Approximate values from a learned model.

According to ML-r2SCAN+rVV10, Li (110) bonded to MoB (110) (remark: this method failed a lab check) has a W_sep of 2.36 J/m². At the ML model of a learned potential level, amorphous S98Mg2 oxynitride with 15% N shows a density of 2.97 g/cm³. At the ML-GW (G0W0@r2SCAN) level, scheelite NbNdO₄ (remark: 4f levels left out) shows a predicted VBM–CBM gap of 6.33 eV. According to ML-r2SCAN+rVV10, amorphous H₅N₄₁Zn₅₄ (mass density 2.860 g cm⁻³) (remark: a learned potential made the glass) has a modulus of elasticity in tension of 191 GPa.